Surrogate-model predictions for known or invented materials

Q: What does ML-r²SCAN+rVV10 give for the monoclinic Pb<sub>8</sub>S<sub>11</sub>(2 0 -1) surface (space group C2)?
A: The valence band maximum below the vacuum level is 5.2 eV.

Q: What does ML-r²SCAN+U give for the orthorhombic FeNbO<sub>4</sub>(3 2 0) surface (space group Pna2<sub>1</sub>)?
A: The valence band maximum below the vacuum level is 7.2 eV.